formula; space group; functional; mean electron mass [electron masses]
C26H20B2Br2N4O4; P-1; ML-r²SCAN+rVV10; 5.8
KGe3AsP2; Pmc21; ML-r²SCAN; 0.41